Approximate values: calculated results with some random noise added.

Checked the approximate r2SCAN meta-GGA segregation energy per defect for a (10-11) grain boundary in Ru with interstitial B at site 1 and got about -1.26 eV.
Within approximate HSE06 (Ansatz, on a learned potential's structure, mesh ang: 32), the segregation energy per defect for a Σ = 19 (116) grain boundary in W with B inserted into cavity 2 comes to -4.22 eV.
Entry for a 2-fold supercell of the molybdenum Σ3(112) grain boundary containing an open-site vacancy: approximate LDA (VASP, on a learned potential's structure) segregation energy per defect = -0.61 eV.
Approximate r²SCAN (VASP, on a learned potential's structure, cutoff ev: 450, mesh ang: 32, semicore: True) puts the segregation energy per defect for the O-doped Rh Σ5(210) GB (interstitial site 1) at about -1.5 eV.
Modelling a (10-12) grain boundary in Ru with interstitial O at site 1 with approximate r2SCAN meta-GGA, one finds that the segregation energy per defect is about -1.97 eV.
The predicted segregation energy per defect for a Σ3(111) molybdenum boundary with S inserted in cavity 1 and its tight-site atom replaced by S, using approximate r²SCAN (Ansatz, relaxing), is -1.6 eV.
Checked the approximate r²SCAN (Ansatz, on a learned potential's structure, mesh ang: 32) segregation energy per defect for the O-doped Mo Σ13(510) GB (interstitial site 1) and got -2.1 eV.
The value we adopt for the approximate r²SCAN (Ansatz, relaxing) segregation energy per defect of the S–O co-doped Σ13(510) boundary of molybdenum in a cell 2 times the base size (S in interstice 1, O in interstice 2) is -2.75 eV.
For a system consisting of the Co Σ11(113) GB with S substituted at its most open site, the approximate r²SCAN (VASP, cutoff ev: 450, mesh ang: 32) segregation energy per defect is -0.47 eV.
In this work, the segregation energy per defect for a 2-fold supercell of the Σ11(113) copper grain boundary with one atom removed from the small-volume site at the approximate r²SCAN (Ansatz, on a learned potential's structure, mesh ang: 32) level is 0.1 eV.
Within approximate r²SCAN (VASP, on a learned potential's structure, cutoff ev: 450, mesh ang: 32), the segregation energy per defect for the O-doped Cu Σ5(210) GB (interstitial site 1) comes to -1.1 eV.
Checked the approximate r²SCAN (Ansatz, on a learned potential's structure, coarse mesh) segregation energy per defect for a Σ3(112) grain boundary in W with P in hole 1 and got -0.65 eV.
Estimated segregation energy per defect for the Σ11(113) Ir GB co-doped with Cl at the small-volume substitutional site and H at interstitial position 1 (approximate r2SCAN meta-GGA): -1.9 eV.
The short answer is that the approximate HSE06 (Ansatz, on a learned potential's structure, coarse mesh) segregation energy per defect for a Σ13(510) Mo grain boundary with C substituted at the tight site is about -1.55 eV.
Approximate r2SCAN meta-GGA puts the segregation energy per defect for a Σ11(332) grain boundary in Cu with S for its roomy atom at -0.37 eV.
Property: segregation energy per defect; system: the W Σ7(123) GB with interstitial H at site 2; approximate r²SCAN (VASP, on a learned potential's structure, coarse mesh, grain ang: 16, relaxed ang: 12) value: about -1.17 eV.
For reference, the approximate r²SCAN (Ansatz, on a learned potential's structure, coarse mesh) segregation energy per defect for the Ru (21-30) grain boundary with O segregated to interstitial sites 1 and 2 is -1.96 eV.
Q: What is the approximate r²SCAN (Ansatz, relaxing) segregation energy per defect for the Cu Σ9(221) GB with S substituted at the large-volume site in a 2× supercell? A: about -0.80 eV.
